Calculated results with some random noise added

When a vacant As site paired with a substitutional Sn impurity at the Ga site (Va<sub>As</sub>–Sn<sub>Ga</sub>) in zinc-blende GaAs is calculated with approximate HSE06 hybrid DFT (remark: Sn_Ga–v_As can rearrange into a lower defect; v_As can rearrange into a lower defect), the association energy ((Sn<sub>Ga</sub>–Va<sub>As</sub>)<sup>×</sup> formed from Sn<sub>Ga</sub><sup>•</sup> + Va<sub>As</sub>′, positive means attraction) is 1.01 eV.
When a substitutional La impurity at the Al site paired with a substitutional Ca impurity at the Al site (La<sub>Al</sub>–Ca<sub>Al</sub>) in corundum (Al<sub>2</sub>O<sub>3</sub>) is calculated with approximate HSE06 hybrid DFT, the association energy ((Ca<sub>Al</sub>–La<sub>Al</sub>)′ formed from Ca<sub>Al</sub>′ + La<sub>Al</sub><sup>×</sup>, positive means attraction) is 0.29 eV.